# A fitted model's guesses for materials that may not exist (not calculations)

ML-DFT (r2SCAN) predicts that ordered Ba$_{0.5}$Ca$_{0.5}$Ra$_{2}$O$_{3}$ (P-3m1) has a m$_{h}$* of 1.4 m₀.

ML-r²SCAN+rVV10 gives BaSnOS (Pbcm) a m$_{h}$* of 1.4 m₀.

ML-r²SCAN+U+rVV10 predicts that FrUI$_{6}$ (C2) has a m$_{h}$* of 2.5 m₀.

ML-r²SCAN+rVV10 gives Rb$_{12}$Si$_{9}$Sn$_{4}$Se$_{30}$ (P3$_{2}$21) a m$_{h}$* of 6 m₀.

ML-DFT (r2SCAN) gives ZrUCr2CuAuSe8 (P1) a m$_{h}$* of 2.0 m₀.

ML-DFT (r2SCAN) predicts that MgAl$_{6}$O$_{10}$ (Cm) has a m$_{h}$* of 5 m₀.

ML-DFT (r2SCAN) predicts that Y$_{3}$W(PO$_{4}$)$_{4}$ (P1) has a m$_{h}$* of 26 m₀.

ML-r²SCAN+U predicts that Na$_{2}$CaMnFe$_{2}$(PO$_{4}$)$_{2}$(OH)$_{2}$F$_{4}$ (P-1) has a m$_{h}$* of 14 m₀.

ML-DFT (r2SCAN) predicts that LiScSeS (R3m) has a m$_{h}$* of 0.7 m₀.

ML-DFT (r2SCAN) gives Rb$_{2}$AmH$_{8}$ (Pca2$_{1}$) a m$_{h}$* of 9 m₀.

ML-r²SCAN+rVV10 gives C$_{6}$H$_{9}$BrINO (P2$_{1}$/c) a m$_{h}$* of 5 m₀.

ML-r²SCAN+rVV10 gives CdZn$_{2}$Se$_{2}$S (Cmc2$_{1}$) a m$_{h}$* of 0.9 m₀.

ML-r²SCAN+rVV10 gives ReOsS$_{2}$O$_{6}$ (P2$_{1}$/c) a m$_{h}$* of 2.6 m₀.

ML-r²SCAN, averaged at 300 K, over all directions gives HgAl$_{2}$Se$_{4}$ (I-4) an average hole effective mass of 1.4 m₀.

ML-DFT (r2SCAN) gives Sr$_{2}$DyTmF$_{10}$ (C2/c) a m$_{h}$* of 11 m₀.

ML-r²SCAN+U gives LaCrO3 (R-3c) a m$_{h}$* of 4 m₀.

ML-r²SCAN+rVV10 predicts that Cu$_{4}$Bi$_{3}$P$_{12}$H$_{9}$Se$_{4}$ (P-1) has a m$_{h}$* of 1.3 m₀.

ML-DFT (r2SCAN) predicts that RbNaNpF$_{6}$ (P-31c) has a m$_{h}$* of 48 m₀.

ML-r²SCAN+U predicts that BiMoO4 (Pnc2) has a m$_{h}$* of 2.1 m₀.

ML-r²SCAN+U+rVV10 predicts that Mn$_{2}$VBr$_{6}$ (C2/m) has a m$_{h}$* of 6 m₀.

ML-DFT (r2SCAN) predicts that Ba$_{6}$Ti$_{5}$OSe$_{15}$ (C222$_{1}$) has a m$_{h}$* of 0.9 m₀.

ML-DFT (r2SCAN) predicts that KRb3Ba4O6 (P-1) has a m$_{h}$* of 3.1 m₀.

ML-DFT (r2SCAN) gives Mg3W2H18 (P-3) a m$_{h}$* of 3 m₀.

ML-HSE06 with spin-orbit coupling where it matters, averaged at 300 K, over all directions predicts that MgCd$_{2}$Te$_{3}$ (Cc) has an avg. m$_{h}$* at the HSE06 level of 0.7 m₀.

ML-r²SCAN+rVV10 predicts that Rb$_{2}$Na$_{3}$CsBr$_{6}$ (C2/m) has a m$_{h}$* of 3 m₀.

ML-r²SCAN+rVV10 gives Rb3Ca2USe6 (C2/m, #12) a m$_{h}$* of 12 m₀.

ML-DFT (r2SCAN) gives AcLaYBiO$_{6}$ (P-1) a m$_{h}$* of 2.0 m₀.

ML-r²SCAN+U predicts that Tl$_{3}$TiF$_{6}$ (Immm) has a m$_{h}$* of 26 m₀.

ML-DFT (r2SCAN) predicts that Rb$_{2}$Cu$_{2}$Si$_{8}$O$_{19}$ (P2$_{1}$/m) has a m$_{h}$* of 23 m₀.

ML-r²SCAN+rVV10 predicts that AgBSe2 (C2/m) has a m$_{h}$* of 0.6 m₀.

ML-r²SCAN+rVV10 gives MgZn$_{2}$Cl$_{6}$ (P-31m) a m$_{h}$* of 2.6 m₀.

ML-r²SCAN+rVV10 gives C16H12N2O4SrS (P-1) a m$_{h}$* of 10 m₀.